Surrogate-model predictions

1. alpha-Al2O3, P–F defect pair (P(O)–F(i)): surrogate DFT-HSE06 binding energy (positive if they attract) (P_O(-1) + F_i(-1) → P_O–F_i(-2)) 0.09 eV